Estimates for ideal, clean interfaces

Calculations on the strontium manganite (111)/ZnPdF₆ (011̄2) interface with ML-r2SCAN+rVV10 yield a work of separation of 1.54 J/m².
Calculations on the TmAu (110)/Ta₂Se₃ (101̄) interface with ML-r2SCAN+rVV10 yield a work of separation of 1.7 J/m².
Calculations on the niobium phosphide (001)/palladium monosilicide (111) interface with ML-r2SCAN+rVV10 yield a work of separation of 3.78 J/m².
With ML-r2SCAN+rVV10, we obtain for I4/mcm Zr2Ni(101) on I-42d ZnGeP2(110) (remark: this method failed a lab check: work of separation) a work of separation of 3.33 J/m².
With ML-r2SCAN+rVV10, we obtain for P6/mmm AlB2(0001) on R-3m Sr3P2O8(0001) (remark: this method failed a lab check: work of separation) a work of separation of 0.47 J/m².
Calculations on Pm-3m LuMg(110) on P6/mmm TaB2(10-12) with ML-r2SCAN+rVV10 yield a work of separation of 3.88 J/m².
Calculations on the AlB2-type yttrium disilicide (101̄1)/YGa₂ (112̄0) interface with ML-r2SCAN+rVV10 yield a work of separation of 1.68 J/m².
Calculations on Immm V3B4(001) on Pnma IrGe(001) with ML-r2SCAN+rVV10 yield a work of separation of 4.3 J/m².
With ML-r2SCAN+rVV10, we obtain for Re(0001) on B-ended ZrB2(0001) (aluminium diboride structure) (remark: this method has passed no lab check, and failed one on pairs that react) a work of separation of 5.89 J/m².
Calculations on the ilmenite-type calcium stannate (011̄2)/Rb₂PtS₂ (011) interface with ML-r2SCAN+rVV10 yield a work of separation of 0.55 J/m².
With ML-r2SCAN+rVV10, we obtain for the zinc diselenide (110)/indium antimonide (110) interface a work of separation of 0.98 J/m².
With ML-r2SCAN+rVV10, we obtain for the SrNb₄O₆ (001)/barium peroxide (001) interface (remark: this method failed a lab check: work of separation) a work of separation of 1.09 J/m².